Formula  Symmetry  Theory  Bulk modulus K [GPa]
Sc$_{2}$As$_{2}$H$_{7}$F$_{3}$  P1  ML-r2SCAN+rVV10  20.7
Ti$_{2}$PdC  P6$_{3}$/mmc  ML-r2SCAN  177
SrCo(PO$_{4}$)$_{2}$  P$\bar{1}$  ML-r2SCAN+U  51.3
YAuOS  P222$_{1}$  ML-r2SCAN+rVV10  72
Ti$_{2}$Zn$_{2}$CoSb  I$\bar{4}$2d  ML-r2SCAN  129
SnTeO$_{4}$  C2/c  ML-r2SCAN  74
InSr$_{4}$Al$_{7}$O$_{16}$  P2/m  ML-r2SCAN+U  114
Hf$_{4}$Cr$_{6}$SiC$_{3}$N$_{2}$  Pm$\bar{3}$m  ML-r2SCAN  208
HfZr$_{2}$B$_{6}$  R$\bar{3}$m  ML-r2SCAN+rVV10  253
Ba$_{2}$Pd$_{6}$AsP  R$\bar{3}$m  ML-r2SCAN  97
Y6Hg4Te11S  P4/mmm  ML-r2SCAN  46.8
Dy$_{6}$Ni$_{2}$Pd  Immm  ML-r2SCAN  63